# Estimates from a network trained on simulations (not simulated directly)

With ML-r²SCAN with spin–orbit coupling, we obtain for K2PtI2Cl2 (space group Pnnm) a r2SCAN gap with the coupling of 1.43 eV.
Calculations on EuCu2Ga2 (space group Cmcm) with ML-r²SCAN+U yield a mean field temperature of 38 K.